Within ML-r2SCAN meta-GGA, CuPtS2 (Pnnm) is found to have a c_V(298 K) of 0.274 kJ/(kg K).
Within ML-r2SCAN meta-GGA, YNiBRh (P4/nmm) is found to have a c_V(298 K) of 0.337 kJ/(kg K).
Within ML-r2SCAN meta-GGA, Mn2RhO4 (I4_1/acd) is found to have a c_V(298 K) of 0.483 kJ/(kg K).
Within ML-r2SCAN+rVV10, Ba2TiTe2Se2 (P2_1/m) is found to have a c_V(298 K) of 0.229 kJ/(kg K).
Within ML-r2SCAN meta-GGA, LaRuGe (P4/nmm) is found to have a c_V(298 K) of 0.227 kJ/(kg K).
MgFe4O7 (Pmn2_1) was studied in ML-r2SCAN meta-GGA, where its c_V(298 K) equals 0.638 kJ/(kg K).
Within ML-r2SCAN meta-GGA, LaSeF (P63/mmc) is found to have a c_V(298 K) of 0.295 kJ/(kg K).
La3AlVS7 (P6_3) was studied in ML-r2SCAN meta-GGA, where its c_V(298 K) equals 0.378 kJ/(kg K).
LiTaTe3 (R-3) was studied in ML-r2SCAN meta-GGA, where its c_V(298 K) equals 0.206 kJ/(kg K).
Within ML-r2SCAN meta-GGA, SrAu2S4 (I4_1/a) is found to have a c_V(298 K) of 0.258 kJ/(kg K).
VNi6Si (P4/mmm) was studied in ML-r2SCAN meta-GGA, where its c_V(298 K) equals 0.414 kJ/(kg K).
Fr2H6TeO6Cl2 (P21/c) was studied in ML-r2SCAN meta-GGA, where its c_V(298 K) equals 0.375 kJ/(kg K).
copper cadmium tin sulfide (Cu2CdSnS4) (I-42m) was studied in ML-r2SCAN meta-GGA, where its c_V(298 K) equals 0.376 kJ/(kg K).
Within ML-r2SCAN+rVV10, Ba2GaSnAs2 (Pnma) is found to have a c_V(298 K) of 0.238 kJ/(kg K).
Within ML-r2SCAN meta-GGA, GaSi6Ni2 (R-3m) is found to have a c_V(298 K) of 0.536 kJ/(kg K).
Within ML-r2SCAN meta-GGA, Sc4Ni7Ge6 (Im-3m) is found to have a c_V(298 K) of 0.383 kJ/(kg K).
RbNa2BO3 (Pmmn) was studied in ML-r2SCAN meta-GGA, where its c_V(298 K) equals 0.692 kJ/(kg K).
Within ML-r2SCAN meta-GGA, La2SiO5 (P21/c) is found to have a c_V(298 K) of 0.390 kJ/(kg K).
Within ML-r2SCAN meta-GGA, TbHfNb3Al6Fe6 (P-4m2) is found to have a c_V(298 K) of 0.341 kJ/(kg K).
Within ML-r2SCAN+rVV10, olivine-type Mn2GeSe4 is found to have a c_V(298 K) of 0.333 kJ/(kg K).
GaAlS3 (P-1) was studied in ML-r2SCAN meta-GGA, where its c_V(298 K) equals 0.565 kJ/(kg K).
Ni2Sn2Sb3As (C2) was studied in ML-r2SCAN+rVV10, where its c_V(298 K) equals 0.239 kJ/(kg K).
Within ML-r2SCAN meta-GGA, YRuGa3 (Pm-3m) is found to have a c_V(298 K) of 0.297 kJ/(kg K).
Within ML-r2SCAN meta-GGA, ZrIr3Si4 (Imm2) is found to have a c_V(298 K) of 0.225 kJ/(kg K).